Estimated by a model fitted to DFT

{"formula": "Bi₂O₂S(021) covered by NaInSe₂(01-12)", "xc": "estimated r²SCAN+rVV10", "interface separation energy [J m-2]": 0.4}